Output of a DFT surrogate for real and hypothetical materials (not first-principles results):

CdBeSi₂Bi₄ in I4̄ by ML-r²SCAN+rVV10 (remark: without LO-TO splitting) → highest optical phonon frequency at Γ 429 cm⁻¹